Machine-learning estimates, not calculations

Q: What does estimated r2SCAN+rVV10 give for Pnnm CuSe2(010) on Cmcm ZrSi(010)?
A: The work of separation is 1.46 J/m².

Q: What does estimated r2SCAN+rVV10 give for Pm-3m ThRh3(100) on P4/nmm ZrS(001)?
A: The work of separation is 2.61 J/m².

Q: What does estimated r2SCAN+rVV10 give for V₃B₄(112)/ZrC(100)?
A: The work of separation is 3.45 J/m².

Task: estimate the estimated r2SCAN+rVV10 result for hexagonal Co(10-11)/Sr₄As₂O(001) (remark: this method failed a lab check: work of separation).
Answer: work of separation 1.31 J/m²

Q: What does estimated r2SCAN+rVV10 give for Ni(111) bonded to YAlO₃(010) (remark: this method failed a lab check: a work of adhesion's change between two substrates)?
A: The work of separation is 2.12 J/m².

Q: What does estimated r2SCAN+rVV10 give for YRh₂(110)/tetragonal ZrO₂(001) (remark: this method failed a lab check: work of separation)?
A: The work of separation is 2.02 J/m².

Task: estimate the estimated r2SCAN+rVV10 result for ScGe(010)/FePt(101).
Answer: work of separation 2.68 J/m²

Task: estimate the estimated r2SCAN+rVV10 result for Pnma TiB(101) on Pm-3n Nb3Te(100).
Answer: work of separation 3.97 J/m²

Task: estimate the estimated r2SCAN+rVV10 result for Os(0001) bonded to Y₂Si₂O₇(111) (remark: this method failed a lab check: a work of adhesion's change between two substrates).
Answer: work of separation 0.95 J/m²

Q: What does estimated r2SCAN+rVV10 give for ThSe(100)/LaSeF(0001) (remark: this method failed a lab check: work of separation)?
A: The work of separation is 0.94 J/m².

Task: estimate the estimated r2SCAN+rVV10 result for R-3 MgPdF6(01-12) on Cmc21 Zn2PN3(100).
Answer: work of separation 1 J/m²

Q: What does estimated r2SCAN+rVV10 give for Ta(100)/Ca₃AsN(100) (remark: this method failed a lab check: work of separation)?
A: The work of separation is 1.63 J/m².

Task: estimate the estimated r2SCAN+rVV10 result for I41/amd GdVO4(110) on I41/amd ScVO4(100).
Answer: work of separation 0.88 J/m²

Q: What does estimated r2SCAN+rVV10 give for Rh₂P(110)/ScGe(111)?
A: The work of separation is 2.63 J/m².

Task: estimate the estimated r2SCAN+rVV10 result for Ca₄As₂O(001)/KCl(100).
Answer: work of separation 0.73 J/m²

Task: estimate the estimated r2SCAN+rVV10 result for PtCoO₂(0001)/TiW(111) [bcc (111)].
Answer: work of separation 6.81 J/m²

Task: estimate the estimated r2SCAN+rVV10 result for BaSe(100)/BP(111)A.
Answer: work of separation 0.67 J/m²

Q: What does estimated r2SCAN+rVV10 give for TiSi₂(021) [Cmcm]/Pt(100)?
A: The work of separation is 5.05 J/m².

Q: What does estimated r2SCAN+rVV10 give for Pb(001) bonded to VC(110) (remark: this method has passed no lab check, and failed one on pairs that react)?
A: The work of separation is 1.74 J/m².

Task: estimate the estimated r2SCAN+rVV10 result for P6/mmm YB2(10-11) on Fd-3m LaRu2(111).
Answer: work of separation 2.9 J/m²

Task: estimate the estimated r2SCAN+rVV10 result for I4/mmm MoSi2(001) on R-3 ZnPdF6(12-32) (remark: this method failed a lab check: work of separation).
Answer: work of separation 4.4 J/m²

Q: What does estimated r2SCAN+rVV10 give for YMg(110)/HfO₂(010) [Pbca] (remark: this method failed a lab check: work of separation)?
A: The work of separation is 2.29 J/m².

Task: estimate the estimated r2SCAN+rVV10 result for CoSi(110)/Cu₂O(110) (remark: this method failed a lab check: work of separation).
Answer: work of separation 2.5 J/m²

Q: What does estimated r2SCAN+rVV10 give for P6/mmm YbSi2(11-21) on Fm-3m Fe3Si(110)?
A: The work of separation is 2.77 J/m².